Estimates for ideal, clean interfaces

At the ML-r²SCAN+rVV10 level, cadmium(0001) on top of tungsten monoboride (112) (remark: this method has passed no lab check, and failed one on pairs that react) shows a work of interfacial separation per unit area of 1.74 J m⁻². At the ML-r²SCAN+rVV10 level, the hexagonal CaIn2P2(0001)/hexagonal gallium(II) sulfide (0001) interface shows an interface separation energy of 0.38 J m⁻². According to ML-r²SCAN+rVV10, the orthorhombic chrome carbide (100)/monoclinic alumina(100) interface (remark: this method failed a lab check: work of separation) has an interface separation energy of 1.75 J m⁻². According to ML-r²SCAN+rVV10, the trigonal CaCd2P2(0001)/cubic cesium hexachloroplatinate (111) interface has an interface separation energy of 0.56 J m⁻². At the ML-r²SCAN+rVV10 level, the rock-salt lithium hydride (100)/chalcopyrite CuBS2(110) interface shows an interface separation energy of 0.38 J m⁻². At the ML-r²SCAN+rVV10 level, P-31m PbSb2O6(10-12) on Pna21 ZnGeN2(010) shows an interface separation energy of 1.79 J m⁻². According to ML-r²SCAN+rVV10, aluminum(001) on top of C54-structured titanium disilicide (010) (remark: this method has passed no lab check, and failed one on pairs that react) has a work of interfacial separation per unit area of 2.58 J m⁻². According to ML-r²SCAN+rVV10, the tetragonal praseodymium oxybromide (001)/cubic germanium(110) interface has an interface separation energy of 0.23 J m⁻². At the ML-r²SCAN+rVV10 level, the rhombohedral bismuth(0001)/cubic tetrairon nitride (111) interface shows an interface separation energy of 1.97 J m⁻². At the ML-r²SCAN+rVV10 level, the tetragonal titanium aluminide (101)/cubic zinc gallate (110) interface (remark: this method failed a lab check: work of separation) shows an interface separation energy of 2.73 J m⁻². According to ML-r²SCAN+rVV10, the MAX-phase Zr2InN(10-10)/tetragonal zirconia(101) interface (remark: this method failed a lab check: work of separation) has an interface separation energy of 1.03 J m⁻². According to ML-r²SCAN+rVV10, the rhombohedral LaCuO3(11-20)/rhombohedral NaInS2(10-14) interface (remark: this method failed a lab check: work of separation) has an interface separation energy of 0.71 J m⁻². According to ML-r²SCAN+rVV10, the rhombohedral SrNiF6(11-20)/orthorhombic calcium chloride (100) interface has an interface separation energy of 0.52 J m⁻². At the ML-r²SCAN+rVV10 level, the orthorhombic nickel monosilicide (001)/tetragonal RbAgO(110) interface (remark: this method failed a lab check: work of separation) shows an interface separation energy of 1.08 J m⁻². At the ML-r²SCAN+rVV10 level, the rhombohedral aluminum fluoride (10-11)/trigonal BaMg2Bi2(0001) interface shows an interface separation energy of 1.05 J m⁻². According to ML-r²SCAN+rVV10, the cubic NiMnSb(100)/trigonal CaMg2Bi2(0001) interface (remark: this method failed a lab check: work of separation) has an interface separation energy of 1.75 J m⁻².